These calculated values have been blurred a little, so none is exact

Crystal, Space group, Case, Method, Remark, Result
bixbyite Sc2O3, -, N–Si defect pair (NO–SiSc), approximate HSE06, -, (+3/+2) thermodynamic transition level above the valence band edge 1.8 eV
HfZrO4, Pc, "O vacancy, an ordered alloy", approximate HSE06, -, (−1/−2) thermodynamic transition level above the valence band edge 5.64 eV
4H-SiC, P63mc, Cl on C's site next to P on C's site, approximate HSE06, at or just beyond a band edge in HSE06, (−1/−2) thermodynamic transition level above the valence band edge 3.04 eV
baddeleyite-type HfO2, -, Al–vacancy defect pair (AlHf–VO), approximate HSE06, at or just beyond a band edge in HSE06, (−2/−3) thermodynamic transition level above the valence band edge 5.79 eV
diamond cubic Si, Fd-3m, As on Si's site next to C on Si's site, approximate HSE06, -, acceptor ionization energy (0/−1) 0.93 eV
CaF2, "Fm-3m, no. 225", La–O defect pair (LaCa–OF), approximate HSE06, the host may rearrange around La_Ca–O_F(+2), (+2/+1) thermodynamic transition level above the valence band edge 1.74 eV
cubic BAs, F-43m, C on As's site next to a vacancy of B, approximate HSE06, -, (−1/−2) thermodynamic transition level above the valence band edge 1.58 eV
α-quartz SiO2, "P3_221, no. 154", Hf–P defect pair (HfSi–PSi), approximate HSE06, Hf_Si–P_Si(-1) has rearranged away from the named sites; the host may rearrange around Hf_Si–P_Si(-1), (+1/−1) thermodynamic transition level above the valence band edge 5.79 eV